# Neural-network predictions (not calculations)

ML-r2SCAN predicts that AgAuMg<sub>2</sub> (space group Amm2, orthorhombic) has a quasi-static Q<sub>LSPR</sub> (−ε<sub>1</sub>/ε<sub>2</sub>) at 633 nm of 1.5. ML-r2SCAN predicts that LaY<sub>9</sub>Al<sub>3</sub> (space group C2/m, monoclinic) has a quasi-static Q<sub>LSPR</sub> (−ε<sub>1</sub>/ε<sub>2</sub>) at 633 nm of 0.2. ML-r2SCAN predicts that MgZrAu<sub>2</sub> (space group Cmce, orthorhombic) has a quasi-static Q<sub>LSPR</sub> (−ε<sub>1</sub>/ε<sub>2</sub>) at 633 nm of 0.3. ML-r2SCAN gives LaYbGe<sub>2</sub> (space group Cmcm, orthorhombic) a quasi-static Q<sub>LSPR</sub> (−ε<sub>1</sub>/ε<sub>2</sub>) at 633 nm of 0.0. ML-r2SCAN gives Ti5MoZn4 (space group P4/mmm) a quasi-static Q<sub>LSPR</sub> (−ε<sub>1</sub>/ε<sub>2</sub>) at 633 nm of 0.0. ML-r2SCAN predicts that Sc<sub>3</sub>SiSb (space group C2/m, monoclinic) has a quasi-static Q<sub>LSPR</sub> (−ε<sub>1</sub>/ε<sub>2</sub>) at 633 nm of 0.0. ML-r2SCAN gives Ba<sub>7</sub>CaAl<sub>4</sub>Ag<sub>4</sub> (space group Cmcm, orthorhombic) a quasi-static Q<sub>LSPR</sub> (−ε<sub>1</sub>/ε<sub>2</sub>) at 633 nm of 0.3. ML-r2SCAN predicts that LaCu<sub>2</sub>YAl (space group I-4m2, tetragonal) has a quasi-static Q<sub>LSPR</sub> (−ε<sub>1</sub>/ε<sub>2</sub>) at 633 nm of 0.4. ML-r2SCAN gives PtSi<sub>2</sub>B<sub>2</sub>Sb<sub>2</sub> (space group C2/m, monoclinic) a quasi-static Q<sub>LSPR</sub> (−ε<sub>1</sub>/ε<sub>2</sub>) at 633 nm of 0.0. ML-r2SCAN gives Zr<sub>2</sub>AgGa (space group I4mm, tetragonal) a quasi-static Q<sub>LSPR</sub> (−ε<sub>1</sub>/ε<sub>2</sub>) at 633 nm of 0.1. ML-r2SCAN gives CaPd<sub>2</sub>Er (space group R-3m, rhombohedral) a quasi-static Q<sub>LSPR</sub> (−ε<sub>1</sub>/ε<sub>2</sub>) at 633 nm of 0.9. ML-r2SCAN predicts that Pd16CrZnV7Mg7 (space group No. 216) has a quasi-static Q<sub>LSPR</sub> (−ε<sub>1</sub>/ε<sub>2</sub>) at 633 nm of 0.3.